crystal & space group & method & cohesive energy [eV per atom] \\
\hline
C₈H₁₆N₂O₂Ge₂ & #14 & ML-r²SCAN+rVV10 & 4.3 \\
Ag2RhMn & R3m & ML-r²SCAN+rVV10 & 3.9 \\
ZnRhYGe₂ & #119 & ML-r2SCAN & 4.4 \\
YGdO₃ & #115 & ML-r²SCAN+rVV10 & 7.2 \\
Ta₂CaS₆ & #147 & ML-r2SCAN & 5.3 \\
RhMg & #166 & ML-r2SCAN & 4.0 \\
Hg₂LiK₃F₉ & #164 & ML-r2SCAN & 3.2 \\
AlCoIn₂N₄ & #82 & ML-r2SCAN & 4.3 \\
Ru₂InCrO₆ & #47 & ML-r2SCAN & 5.0 \\
PaTi₂Tl₃Se₆ & #12 & ML-r²SCAN+rVV10 & 4.4 \\
SnCa₆Sb & #123 & ML-r2SCAN & 2.9 \\
TiLaPO & #129 & ML-r2SCAN & 6.0 \\
NaHfTa2Cl4 & R-3m & ML-r2SCAN & 5.0 \\
Ag₆PdMg₅ & #71 & ML-r2SCAN & 2.7 \\
CrMn2Ti & Cmmm & ML-r2SCAN & 3.8 \\
ScIr2Zn10 & Cmce & ML-r2SCAN & 2.8 \\
CaNd₄Si₂ & #194 & ML-r2SCAN & 4.4 \\
Ga4SnSiS2 & I-42m & ML-r²SCAN+rVV10 & 3.7 \\
ordered LaGe₀.₅Sn₀.₅ & #12 & ML-r2SCAN & 4.7 \\
B₂GeO₅ & #15 & ML-r²SCAN+rVV10 & 6.1 \\
ordered Zr₀.₅Ti₀.₅ & #187 & ML-r2SCAN & 5.1 \\
LaBeThN3 & P21/m & ML-r2SCAN & 6.2 \\
HfMn9Si2 & P4/mmm & ML-r2SCAN & 3.9 \\
Au₆Pd₁₃Ag₂Ni₂In₂ & #10 & ML-r2SCAN & 3.9 \\
Cu₄VO₃ & #9 & ML-r²SCAN+rVV10 & 4.8 \\
PtNiCr₁₄ & #38 & ML-r2SCAN & 3.7 \\
Lu3NiRh2 & P4/mmm & ML-r2SCAN & 5.6 \\
CaScSi4 & I-4m2 & ML-r2SCAN & 4.5 \\
Ca8Cu3B8Au & Cmmm & ML-r2SCAN & 4.4 \\
Ga₂Li₃Ta & #123 & ML-r2SCAN & 3.1 \\
Sr5Si9Ni5Sb6Pd5 & P1 & ML-r2SCAN & 4.3 \\
ordered Hf₀.₅Zr₁.₅TeN₂ & #2 & ML-r2SCAN & 6.4 \\